A fitted model's guesses (not simulated directly)

1. ScPt9Bi2 (space group C2/m, #12): ML-r²SCAN single-crystal elastic constant C12 154 GPa
2. Sr5TaSb5 (space group Pbcm, #57): ML-r²SCAN single-crystal elastic constant C12 22 GPa
3. C5H5NO3PZn (space group P21/c): ML-r²SCAN+rVV10 single-crystal elastic constant C12 18 GPa
4. Sc2SbSe (space group P63/mmc, #194): ML-r²SCAN single-crystal elastic constant C12 47 GPa
5. WV (space group Cmmm, #65): ML-r²SCAN single-crystal elastic constant C12 190 GPa
6. CaMnAgIn (space group F-43m, #216): ML-r²SCAN single-crystal elastic constant C12 50 GPa
7. MnVCo4Ru13Rh9 (space group Pmmm, #47): ML-r²SCAN single-crystal elastic constant C12 192 GPa
8. Li2YCl4 (space group C2/c, #15): ML-r²SCAN+U single-crystal elastic constant C12 19 GPa
9. Ba6GaHgBi3Sb3 (space group Cmce, #64): ML-r²SCAN+rVV10 single-crystal elastic constant C12 20 GPa
10. Tl2(PuO3)3 (space group P-1, #2): ML-r²SCAN single-crystal elastic constant C12 45 GPa
11. Lu2HfGaFeTe3O14 (space group P1, #1): ML-r²SCAN+U single-crystal elastic constant C12 68 GPa
12. V2PtGe (space group P4/mmm, #123): ML-r²SCAN single-crystal elastic constant C12 166 GPa